crystal	symmetry	system	method	surface energy σ [J/m²]
CuRu	Pnma	(011) face	ML-GGA-PBEsol	2.25
WNb₈	I4/mmm	(103) face	ML-r²SCAN	2.55
HgRu₂Y₃	P4/mmm	(112) face	ML-r2SCAN+rVV10	1.57
CdAg₂SiTe₂Se₂	R3m	(022̄1) face	ML-r²SCAN	0.24